{"compound": "Na2MgNpSe4", "space_group": "P2/m", "system": "Np and Mg on each other's sites, charge: 0", "method": "ML-r2SCAN", "antisite pair formation energy (nearby sites) [eV]": 0.51}
{"compound": "Se3Ta2", "space_group": "P2_1/m", "system": "Ta–Se antisite pair, charge: 0", "method": "ML-r2SCAN", "antisite pair formation energy (nearby sites) [eV]": 6.30}
{"compound": "Ca5Ga2Ge2Si12", "space_group": "P4mm", "system": "Si–Ga antisite pair, charge: 0", "method": "ML-r2SCAN", "antisite pair formation energy (nearby sites) [eV]": 0.08}
{"compound": "OsIr3O8", "space_group": "Immm", "system": "Ir and Os on each other's sites, charge: 0", "method": "ML-r2SCAN", "antisite pair formation energy (nearby sites) [eV]": -0.07}
{"compound": "chalcopyrite CdP2Si", "system": "Si–Cd antisite pair, charge: 0", "method": "ML-r2SCAN", "antisite pair formation energy (nearby sites) [eV]": 1.92}
{"compound": "Mg2O4Sn", "space_group": "P2_1/m", "system": "Sn–Mg antisite pair, charge: 0", "method": "ML-r2SCAN", "antisite pair formation energy (nearby sites) [eV]": 1.16}
{"compound": "IrO5P2", "space_group": "P-1", "system": "Ir–P antisite pair, charge: 0", "method": "ML-r2SCAN+rVV10", "antisite pair formation energy (nearby sites) [eV]": 3.90}
{"compound": "Mg4P2O9", "space_group": "P21/c", "system": "Mg and P on each other's sites, charge: 0", "method": "ML-r2SCAN", "antisite pair formation energy (nearby sites) [eV]": 4.70}
{"compound": "Ta2Se5", "space_group": "Pm", "system": "Ta and Se on each other's sites, charge: 0", "method": "ML-r2SCAN", "antisite pair formation energy (nearby sites) [eV]": 5.09}
{"compound": "Mn3Fe3Ni13Rh13", "space_group": "P4/mmm", "system": "Ni and Fe on each other's sites, charge: 0", "method": "ML-r2SCAN", "antisite pair formation energy (nearby sites) [eV]": -0.14}
{"compound": "GaAlO3", "space_group": "Pnma", "system": "Ga and O on each other's sites, charge: 0", "method": "ML-r2SCAN", "antisite pair formation energy (nearby sites) [eV]": 12.14}
{"compound": "Ir3Sc4Tl2", "space_group": "I4/mmm", "system": "Ir–Sc antisite pair, charge: 0", "method": "ML-r2SCAN", "antisite pair formation energy (nearby sites) [eV]": 2.95}
{"compound": "La3Bi2Ga3O12", "space_group": "I41/acd", "system": "Ga and Bi on each other's sites, charge: 0", "method": "ML-r2SCAN", "antisite pair formation energy (nearby sites) [eV]": 2.19}
{"compound": "As3FeSi2", "space_group": "Pbcn", "system": "As–Si antisite pair, charge: 0", "method": "ML-r2SCAN", "antisite pair formation energy (nearby sites) [eV]": 0.95}
{"compound": "Ga3Hf3Ti2", "space_group": "P6_3/mcm", "system": "Ti–Hf antisite pair, charge: 0", "method": "ML-r2SCAN", "antisite pair formation energy (nearby sites) [eV]": 0.48}
{"compound": "Cl5CsSn2", "space_group": "I4/mcm", "system": "Cs–Sn antisite pair, charge: 0", "method": "ML-r2SCAN+rVV10", "antisite pair formation energy (nearby sites) [eV]": 0.59}
{"compound": "Mg3MoO6", "space_group": "R-3", "system": "Mg–Mo antisite pair, charge: 0", "method": "ML-r2SCAN", "antisite pair formation energy (nearby sites) [eV]": 3.04}
{"compound": "Au5CrPd6", "space_group": "Immm", "system": "Au–Pd antisite pair, charge: 0", "method": "ML-r2SCAN", "antisite pair formation energy (nearby sites) [eV]": 0.03}
{"compound": "Ag11Hf42InPd14", "space_group": "P6_3/mmc", "system": "Ag–Pd antisite pair, charge: 0", "method": "ML-r2SCAN", "antisite pair formation energy (nearby sites) [eV]": 0.04}
{"compound": "AlGe2Ho2", "space_group": "Immm", "system": "Ho–Ge antisite pair, charge: 0", "method": "ML-r2SCAN", "antisite pair formation energy (nearby sites) [eV]": 4.06}
{"compound": "As2CTa3", "space_group": "P4_132", "system": "As–Ta antisite pair, charge: 0", "method": "ML-r2SCAN", "antisite pair formation energy (nearby sites) [eV]": 5.17}
{"compound": "ZrRhSb", "space_group": "I-4m2", "system": "Sb and Zr on each other's sites, charge: 0", "method": "ML-r2SCAN", "antisite pair formation energy (nearby sites) [eV]": 4.00}
{"compound": "NTc4", "space_group": "P2/m", "system": "N–Tc antisite pair, charge: 0", "method": "ML-r2SCAN", "antisite pair formation energy (nearby sites) [eV]": 5.91}
{"compound": "Ge5Te3", "space_group": "C2/m", "system": "Ge–Te antisite pair, charge: 0", "method": "ML-r2SCAN", "antisite pair formation energy (nearby sites) [eV]": 0.63}
{"compound": "O4SiTi", "space_group": "I4_1md", "system": "Si–Ti antisite pair, charge: 0", "method": "ML-r2SCAN", "antisite pair formation energy (nearby sites) [eV]": -0.08}
{"compound": "GeLa2Ru", "space_group": "P2_1/m", "system": "Ru–Ge antisite pair, charge: 0", "method": "ML-r2SCAN", "antisite pair formation energy (nearby sites) [eV]": 0.97}
{"compound": "B6CrSc2", "space_group": "Pbam", "system": "B–Cr antisite pair, charge: 0", "method": "ML-r2SCAN", "antisite pair formation energy (nearby sites) [eV]": 5.23}
{"compound": "B2CoFe", "space_group": "I-4m2", "system": "B–Fe antisite pair, charge: 0", "method": "ML-r2SCAN", "antisite pair formation energy (nearby sites) [eV]": 3.87}
{"compound": "PdSn2Ti", "space_group": "R3m", "system": "Ti–Pd antisite pair, charge: 0", "method": "ML-r2SCAN+rVV10", "antisite pair formation energy (nearby sites) [eV]": 0.98}
{"compound": "Li2PaBr6", "space_group": "P42/mnm", "system": "Li and Pa on each other's sites, charge: 0", "method": "ML-r2SCAN+rVV10", "antisite pair formation energy (nearby sites) [eV]": 2.50}
{"compound": "Fe2TeO6", "space_group": "P42/mnm", "system": "Fe and Te on each other's sites, charge: 0", "method": "ML-r2SCAN+U", "antisite pair formation energy (nearby sites) [eV]": 1.81}
{"compound": "Au2O3Sn", "space_group": "P2_12_12_1", "system": "Au–Sn antisite pair, charge: 0", "method": "ML-r2SCAN", "antisite pair formation energy (nearby sites) [eV]": 3.05}